Approximate values from a learned model for real and hypothetical materials:

| Crystal | Functional | Remark | W_sep [J/m²] |
|---|---|---|---|
| hexagonal Ru(10-10) on top of monoclinic Ni3Sn4(20-1), fit 4 | ML-r2SCAN+rVV10 | this method failed a lab check | 3.59 |